Estimated by a model fitted to DFT

* monoclinic Pd7Se2(001) on cubic ScPd3(100): ML-estimated r2SCAN+rVV10 work of separation 3.4 J/m²
* cubic PbTiO3(100) on tetragonal Rb2HgO2(001): ML-estimated r2SCAN+rVV10 work of separation 1.7 J/m²